Read every value below as a machine-learned estimate of what the stated method would give, not as a calculation or measurement. Some random noise has been added.

With exchange and correlation described by estimated r2SCAN, the interface segregation energy for the YIn/Si(111) heterointerface hosting Ge on the Si sublattice (remark: an idealized interface) is -0.1 eV.
The pair stabilization energy (energy saved by combining two neutral defects into a neutral complex) that estimated HSE06 assigns to a defect pair in Ge (Fd-3m) with substitutional Co on the Ge site next to Nb occupying one Ge site is 2.3 eV.
The estimated r2SCAN result for the segregation energy (minimum dopant energy over interface sites minus its energy within the semiconductor) of C at a site normally held by Ge at the ErSi/Ge(001) interface (remark: an idealized interface) is about -0.80 eV.
The relaxed film-substrate work of separation for the Ag(001)/PtCoO2(01-12) (delafossite structure) junction incorporating O impurities at 8.1e14 cm⁻² (remark: not checked against measurements), according to estimated r2SCAN, is about 1.5 J/m2.
Next is one Ba atom in place of a host Ge atom paired with the Ge monovacancy at nearest-neighbour distance in GeO2 (P3121), where estimated HSE06 puts the pair binding energy (neutral charge states, negative if unbound) at 3.6 eV.
If you need the bulk-to-interface transfer energy (dopant energy at the best interface site minus that in the semiconductor) for substitutional In on the Si site located at the SiGe(001)/VIr boundary (remark: an idealized interface), estimated r2SCAN gives -0.18 eV.
For the segregation energy of Sb (arsenic type) on Si(001) with one Ga atom in place of a host Si atom at the interface (remark: an idealized interface), estimated r2SCAN yields about -0.9 eV.
With estimated r2SCAN, the segregation energy (dopant energy at the best interface site minus that inside the semiconductor) for the Zn-on-Si substitution at the plane of contact between Rh2Sn and Si(111) (remark: an idealized interface) is -1.9 eV.
Entry for a complex of the Re_W substitutional defect and the Sb_S substitutional defect at nearest-neighbour separation in bulk 2H-WS2: estimated HSE06 neutral-pair binding energy = about 0.46 eV.
Density functional theory with estimated HSE06 puts the pair binding energy (neutral charge states, negative if unbound) for a pair of adjacent defects in germanium comprising O substituting for Ge and S at an interstitial site at about 2.15 eV.
